Calculated results with some random noise added

Calculations on Ca diffusing interstitially in rutile SnO₂ (+2 charge state) with approximate HSE06 hybrid DFT yield a ΔEm ([0 0 1] direction) of 0.32 eV.
Calculations on W migration by the interstitial mechanism in GaAs [F-43m] (zinc-blende, charge 0) with approximate r2SCAN meta-GGA (remark: At the highest saddle the closed shell isn't the lowest electronic state; If the spin changes on the way, to 2 unpaired electrons, the barrier in r2SCAN in the smaller cell could be as low as 1.54 eV) yield a migration barrier in all three dimensions of 1.88 eV.
With approximate r2SCAN meta-GGA, we obtain for Be diffusing interstitially in α-quartz SiO₂ (+2 charge state) a ΔEm ([0 0 1] direction) of 0.78 eV.
With approximate r2SCAN meta-GGA, we obtain for diffusion of Ti-site Pt via Ti vacancies in rock-salt TiN a migration barrier in all three dimensions of 3.57 eV.
With approximate r2SCAN meta-GGA, we obtain for H diffusing interstitially in zinc-blende GaSb (-1 charge state) a migration barrier in all three dimensions of 1.08 eV.
Calculations on Ag migration by the vacancy mechanism in Au [Fm-3m] (fcc, on Au's site, paired with a vacancy of Au) with approximate r2SCAN meta-GGA yield a migration barrier in all three dimensions of 0.9 eV.
Calculations on Al migration by the vacancy mechanism in CoSi2 [Fm-3m] (fluorite-type, on Co's site, paired with a vacancy of Co) with approximate r2SCAN meta-GGA yield a migration barrier in all three dimensions of 3.01 eV.
Calculations on diffusion of Y-site Hf via Y vacancies in bixbyite Y₂O₃ (-2 charge state) with approximate HSE06 hybrid DFT yield a migration barrier in all three dimensions of 3.38 eV.
Calculations on Ga migration by the interstitial mechanism in BAs [F-43m] (zinc-blende, charge +1) with approximate HSE06 hybrid DFT (remark: r2SCAN's barrier changed by -0.38 eV from the smaller supercell to the larger, so it may not be converged in the cell's size; In r2SCAN a form with the displaced host atom further from the guest, or the host further rearranged, lies up to 0.8 eV below the lowest compact form; The lowest form's or the saddle's largest moves, in the smaller cell and then in HSE06, add up to over 0.8 Å, so HSE06's value is less sure) yield a migration barrier in all three dimensions of 1.38 eV.
With approximate HSE06 hybrid DFT, we obtain for Zn migration by the interstitial mechanism in AlN [P63mc] (wurtzite, charge +2) an Em in the (0 0 1) plane of 1.23 eV.
Calculations on Li diffusing interstitially in bulk 2H-WSe₂ (+1 charge state) with approximate r2SCAN meta-GGA yield an Em in the (0 0 1) plane of 0.65 eV.
With approximate r2SCAN meta-GGA, we obtain for diffusion of O-site S via O vacancies in corundum Al₂O₃ (+2 charge state) a migration barrier in all three dimensions of 2.69 eV.